Calculated results with some random noise added

c-Si, substitutional S on the Si site with an extra Ni atom between lattice sites as its nearest neighbour | approximate HSE06 (remark: S_Si–Ni_i(-1) has rearranged away from the named sites; S_Si–Ni_i(-2) has rearranged away from the named sites; at or just beyond a band edge in HSE06) | (-1/-2) level measured from the valence band maximum: 1.06 eV
beta-Ga2O3 [C2/m], In on Ga's site next to Li on Ga's site | approximate HSE06 (remark: the host may rearrange around In_Ga–Li_Ga(+1)) | transition level above valence band (+1/0): 0.8 eV